Rough figures, taken from calculations and perturbed at random.

The short answer is that the approximate r2SCAN+rVV10 with HSE06 band edges band offset VBM(ZrS$_2$) − VBM(HfS$_2$) for HfS$_2$/ZrS$_2$ bilayer (remark: this method failed a lab check: barrier for holes) is -0.1 eV.
Entry for CaI2 on BiBrTe (remark: this method failed a lab check: barrier for holes): approximate r2SCAN+rVV10 with HSE06 band edges band offset VBM(BiBrTe) − VBM(CaI$_2$) = about 1.38 eV.
With exchange and correlation described by approximate r2SCAN+rVV10 with HSE06 band edges, the band offset VBM(MoS$_2$) − VBM(MoSSe) for MoSSe/MoS$_2$ bilayer (remark: this method failed a lab check: barrier for holes) is about -0.33 eV.
For the band offset VBM(WSe$_2$) − VBM(MgPSe$_3$) for MgPSe3 on WSe2 (remark: this method failed a lab check: barrier for holes), the approximate r2SCAN+rVV10 with HSE06 band edges value is 1.83 eV.
Evaluating the band offset VBM(Bi$_2$Se$_3$) − VBM(GaSe) for GaSe/Bi$_2$Se$_3$ bilayer (remark: this method failed a lab check: barrier for holes) with approximate r2SCAN+rVV10 with HSE06 band edges gives about -0.05 eV.
System: LaOCl/PbI$_2$ bilayer (remark: this method failed a lab check: barrier for holes); functional: approximate r2SCAN+rVV10 with HSE06 band edges; band offset VBM(PbI$_2$) − VBM(LaOCl): about 0.93 eV.
Evaluating the band offset VBM(PtSSe) − VBM(GeS) for GeS/PtSSe bilayer (remark: this method failed a lab check: barrier for holes) with approximate r2SCAN+rVV10 with HSE06 band edges gives about -0.27 eV.
For phosphorene on GaSe (remark: this method failed a lab check: barrier for holes), the approximate r2SCAN+rVV10 with HSE06 band edges band offset VBM(GaSe) − VBM(phosphorene) is about -1.11 eV.
Result for MoTeS/PtTeS bilayer (remark: this method failed a lab check: barrier for holes), approximate r2SCAN+rVV10 with HSE06 band edges level, band offset VBM(PtTeS) − VBM(MoTeS): 0.1 eV.
Approximate r2SCAN+rVV10 with HSE06 band edges puts the band offset VBM(WSi$_2$N$_4$) − VBM(SnO) for SnO/WSi$_2$N$_4$ bilayer (remark: this method failed a lab check: barrier for holes) at 0.0 eV.
The approximate r2SCAN+rVV10 with HSE06 band edges number for the band offset VBM(HfSe$_2$) − VBM(BN) of BN/HfSe$_2$ bilayer (remark: this method failed a lab check: barrier for holes) is about 0.1 eV.
The approximate r2SCAN+rVV10 with HSE06 band edges number for the band offset VBM(ZrNCl) − VBM(LaOI) of LaOI on ZrNCl (remark: this method failed a lab check: barrier for holes) is about -0.39 eV.
With the approximate r2SCAN+rVV10 with HSE06 band edges functional, the band offset VBM(Mo$_{0.75}$W$_{0.25}$S$_2$) − VBM(BiTeI) for BiTeI/Mo$_{0.75}$W$_{0.25}$S$_2$ bilayer (remark: this method failed a lab check: barrier for holes) works out to about 0.1 eV.
The predicted band offset VBM(ZrNBr) − VBM(PbI$_2$) for PbI2 on ZrNBr (remark: this method failed a lab check: barrier for holes), using approximate r2SCAN+rVV10 with HSE06 band edges, is -0.1 eV.
For SnSe2 on CdI2 (remark: this method failed a lab check: barrier for holes), we find the approximate r2SCAN+rVV10 with HSE06 band edges band offset VBM(CdI$_2$) − VBM(SnSe$_2$) to be -0.53 eV.
What does approximate r2SCAN+rVV10 with HSE06 band edges give for the band offset VBM(HfS$_3$) − VBM(ZrNBr) of ZrNBr/HfS$_3$ bilayer (remark: this method failed a lab check: barrier for holes)? about 0.2 eV.
As for PbI$_2$/BiBrTe bilayer (remark: this method failed a lab check: barrier for holes), the band offset VBM(BiBrTe) − VBM(PbI$_2$) with approximate r2SCAN+rVV10 with HSE06 band edges comes out at about 0.0 eV.
Result for GaSe on BiI3 (remark: this method failed a lab check: barrier for holes), approximate r2SCAN+rVV10 with HSE06 band edges level, band offset VBM(BiI$_3$) − VBM(GaSe): about -0.5 eV.
